Machine-learning estimates, not calculations

F-43m AlP(100) on Fm-3m MgSe(100) by ML-estimated r2SCAN+rVV10 → work of separation (WoS) 1.15 J/m2
Cd(0001) on IrSi(011) (MnP structure) by ML-estimated r2SCAN+rVV10 (remark: this method has passed no lab check, and failed one on pairs that react) → interfacial cleavage energy 1.71 J/m2
hexagonal WB2 (0001)/orthorhombic PbBr2 (001) stack by ML-estimated r2SCAN+rVV10 (remark: this method failed a lab check: work of separation) → work of separation (WoS) 1.61 J/m2
P63mc MoN(10-10) on Fm-3m AgCl(110) by ML-estimated r2SCAN+rVV10 (remark: this method failed a lab check: work of separation) → work of separation (WoS) 1.74 J/m2
P63/mmc Ti(0001) on P4bm Ba2TiSi2O8(110) by ML-estimated r2SCAN+rVV10 (remark: this method failed a lab check: work of separation) → work of separation (WoS) 2.51 J/m2
orthorhombic Ru4Si3 (010)/TaN (11-20) [P-6m2] stack by ML-estimated r2SCAN+rVV10 → work of separation (WoS) 3.55 J/m2
Pnma Ni2Ge(101) on P4/mmm TiAl(001) by ML-estimated r2SCAN+rVV10 → work of separation (WoS) 4.21 J/m2
tetragonal Hf5Te4 (100)/trigonal PdTe2 (0001) stack by ML-estimated r2SCAN+rVV10 → work of separation (WoS) 0.72 J/m2